Machine-learning estimates, not calculations

ML-predicted r2SCAN run on polar orthorhombic HfO2, +3 state of the interstitial W atom finished: energy barrier for diffusion (excluding formation) = 2.94 eV